Surrogate-model predictions

Crystal & Space group & System & Functional & Binding energy (positive if they attract) (Fe_Al(-1) + Si_O(0) → Fe_Al–Si_O(-1)) [eV] \\
\hline
alpha-Al2O3 & R-3c & Fe on Al's site next to Si on O's site & estimated HSE06 hybrid DFT & 1.76 \\